These calculated values have been blurred a little, so none is exact.

Question: For a complex of a Sn dopant on a Zn site and an In dopant on a Zn site in wurtzite ZnO (P63mc), what is the Eb (neutral defects, energy cost of separating the pair) in approximate hybrid DFT (HSE06)? Answer: about 0.3 eV.
Estimated ΔE_seg (GaAs bulk → interface) for Se in place of As or P at the interface of In0.5Ga0.5P on GaAs(001) (0.78×10¹⁴ per cm²) (approximate DFT (r2SCAN)): -0.12 eV.
If you need the substitutional impurity energy in the bulk of the germanium, referenced to the principal interfacial site for Si0.5Ge0.5 on Ge(001) with a substitutional C impurity (Ge or Si site) at the interface (sheet concentration of 1.55×10¹⁴ atoms/cm²) (remark: the alloy is an ordered stand-in), approximate hybrid DFT (HSE06) gives 0.2 eV.
According to approximate DFT (r2SCAN), the ΔE_seg (Si0.5Ge0.5 bulk → interface) for Si0.5Ge0.5 on Ge(001) with a substitutional Sn impurity (Ge or Si site) at the interface (sheet concentration of 1.55×10¹⁴ atoms/cm²) (remark: the alloy is an ordered stand-in) equals -0.04 eV.
Using approximate DFT (r2SCAN), we find that the E(impurity at interface) − E(impurity in bulk Si) for Se in place of Ge or Si at the interface of Ge on Si(001) (1.69×10¹⁴ per cm²) is about 0.05 eV.
Q: What is the approximate r2SCAN+rVV10 with HSE06 band edges ΦBp for monolayer MoSSe (Se side down) on VTe2 (remark: this method failed a lab check: a barrier's change between two contacts, against spectra)? A: about 1.1 eV.
Applied to silicon incorporated on aluminum, gallium or indium sites at the interface between In0.5Al0.5P and the In0.5Ga0.5P(001) substrate (sheet concentration of 1.55×10¹⁴ atoms/cm²), approximate hybrid DFT (HSE06) gives the energy to move the impurity from the main interface site to the In site in the fourth atomic layer of In0.5Ga0.5P as 0.03 eV.
In this work, the conduction band offset Ec(PtSeS) − Ec(HfSe2) for a PtSeS/hafnium diselenide heterobilayer at the approximate r2SCAN+rVV10 with HSE06 band edges level is about 0.2 eV.
This section concerns AlAs0.8125P0.1875/Al0.25Ga0.75As0.875P0.125, coherently strained to (001)-oriented GaAs, whose valence band offset Ev(AlAs0.8125P0.1875) − Ev(Al0.25Ga0.75As0.875P0.125) in approximate HSE06+SOC is about -0.4 eV.
Going by approximate DFT (r2SCAN), the energy at the top of the highest solute-atom jump for S migration by the vacancy mechanism in SiC (P63mc, 4H, on Si's site, paired with a vacancy of Si, charge -2) should be about 3.0 eV.
The value we adopt for the approximate hybrid DFT (HSE06) Eb (neutral defects, energy cost of separating the pair) of a complex of a Si dopant on a B site and a Be dopant on a B site in cubic BAs (F-43m) is 2.60 eV.
Approximate hybrid DFT (HSE06) | a complex of an O vacancy and a F dopant on an O site in C-type Y2O3 (remark: F_O–v_O(-1) has rearranged away from the named sites) | ε(0/−) − Ev | 5.3 eV
According to approximate r2SCAN (VASP, on a learned potential's structure, cutoff ev: 450, mesh ang: 32), the segregation energy per point defect for a Σ27(115) grain boundary in Ir with B in hole 1 and S for its roomy atom and Si for its tight atom equals about -1.82 eV.
